ML-r2SCAN with HSE06 band edges predicts that interstitial Li in Ca4Sn3O10 in I4/mmm (remark: further charges may be stable) has a (+/0) thermodynamic transition level above the valence band edge of 4.06 eV.

ML-HSE06+SOC predicts that CdS/In0.125Al0.75Ga0.125As0.875P0.125 on InP(001) (remark: this method failed a lab check) has a conduction band discontinuity ΔEc (positive if higher in In0.125Al0.75Ga0.125As0.875P0.125) of 0.77 eV.

ML-r²SCAN predicts that the Li16In7AlB8S32 (112) surface in I-4, no. 82 has a surface energy γ of 0.54 J m-2.

ML-r²SCAN gives the niobium titanium sulfide NbTi6S8 in P1, no. 1 a bulk modulus B of 106 GPa.

ML-r2SCAN+rVV10 predicts that the cesium actinium protactinium sulfide Cs2Ac2PaS6 in C2/m, no. 12 has a bulk modulus B of 31.3 GPa.

ML-r2SCAN with HSE06 band edges gives O incorporated on the F sublattice (O_{F}) in cesium scandium zinc fluoride Cs3Sc2ZnF11 in Pna2_1, no. 33 (remark: further charges may be stable) a (0/−) thermodynamic transition level above the valence band edge of 3.31 eV.

ML-r2SCAN+rVV10 gives monolayer ZrS3 on Pt(110) an ideal work of separation (unrelaxed) of 2.29 J m-2.

ML-r2SCAN+rVV10 predicts that C13H13BrNiN2O2 in P-1, no. 2 has a hole effective mass of 10.4 mₑ.

ML-r2SCAN+rVV10 predicts that amorphous S0.52Hf0.48 (remark: a learned potential made the glass) has a modulus of elasticity in tension of 109 GPa.

an ML model of a dielectric-dependent hybrid+SOC predicts that β-Al1.5In0.25Ga0.25O3/β-Al1.25In0.25Ga0.5O3 on β-Al0.75Ga1.25O3(−201) (remark: this method failed a lab check) has a valence band discontinuity ΔEv (positive if higher in β-Al1.5In0.25Ga0.25O3) of -0.06 eV.

ML-r²SCAN gives the calcium nickel tungsten oxide Ca9Ni3W4O24 in Cmcm, no. 63 (remark: without LO-TO splitting) a top zone-centre optical mode of 881 cm-1.

ML-r2SCAN with HSE06's shift gives amorphous silicon aluminum oxynitride (Si0.91Al0.09O1.784N0.114) (remark: a learned potential made the glass; this method failed a lab check) a predicted Tauc-plot optical bandgap of 6.86 eV.

ML-r2SCAN with hybrid band edges predicts that the InGaSb2/Y0.6Ca0.4O1.3 interface (remark: a learned potential made the glass; this method failed a lab check) has a conduction-edge offset (barrier for electrons) of 2.60 eV.

ML-r²SCAN predicts that BScAs2 in R-3m, no. 166 has a predicted Eg of 0.00 eV.

an ML model of a learned potential gives amorphous Si77Al15Ti8 oxynitride with 37% N a ρ_mass of 2.71 g/cm3.

ML-r2SCAN+U and HSE06 predicts that PbSb2O6 in Pbcn has a static dielectric constant κ of 16.6.